Formula  Symmetry  Theory  Electron mass (in the ab plane) [m_e]
SrZn3V2O8(OH)2  R-3m  ML-r2SCAN+U  4.3